Machine-learning estimates, not calculations

We ran ML-r²SCAN+rVV10 on body-centered cubic W(100)/tetragonal Ir3Si(001) and found that its W_sep is 6.16 J/m2.